These calculated values have been blurred a little, so none is exact.

In the approximate DFT-HSE06 description of diffusion of interstitial Ni in monoclinic HfO₂ (No. 14, monoclinic, q = 0), the migration energy barrier Em parallel to the (1 0 0) plane is about 2.20 eV.
The short answer is that the approximate DFT-r2SCAN Em along [0 0 1] for diffusion of interstitial Ag in tetragonal GeO₂ (No. 136, rutile, q = +2, unpaired electrons: 1) is 0.43 eV.
The approximate DFT-HSE06 E_mig for 3D diffusion for Hf migration by the interstitial mechanism in Y2O3 (Ia-3, bixbyite, charge +2) is about 1.8 eV.
Within approximate DFT-r2SCAN, the Em along [0 0 1] for diffusion of interstitial F in hexagonal GaN (No. 186, wurtzite, q = -1) comes to about 1.39 eV.
With exchange and correlation described by approximate DFT-HSE06, the E_mig for 3D diffusion for diffusion of interstitial As in cubic Y₂O₃ (No. 206, bixbyite, q = -1) is 1.28 eV.
For C migration by the vacancy mechanism in Al2O3 (C2/m, θ-phase, on O's site, paired with a vacancy of O, charge -2) (remark: At the highest saddle the closed shell isn't the lowest electronic state), the approximate DFT-HSE06 Em along [0 1 0] is about 4.37 eV.
Result for Pt migration by the interstitial mechanism in Y2O3 (Ia-3, bixbyite, charge +2), approximate DFT-HSE06 level, E_mig for 3D diffusion: about 1.70 eV.
The E_mig for 3D diffusion that approximate DFT-HSE06 assigns to diffusion of interstitial Au in cubic ZnSe (No. 216, zinc-blende, q = +1) is 0.22 eV.
In the case of diffusion of interstitial Fe in hexagonal BN (No. 194, hexagonal, q = 0, unpaired electrons: 2), the migration energy barrier Em parallel to the (0 0 1) plane from approximate DFT-r2SCAN is about 1.07 eV.
In the approximate DFT-HSE06 description of diffusion of interstitial Zn in monoclinic ZrO₂ (No. 14, monoclinic, q = +2), the migration energy barrier Em parallel to the (1 0 0) plane is about 1.71 eV.
The approximate DFT-r2SCAN migration energy barrier Em parallel to the (1 0 0) plane for diffusion of interstitial Ge in monoclinic ZrO₂ (No. 14, monoclinic, q = 0) is about 2.73 eV.
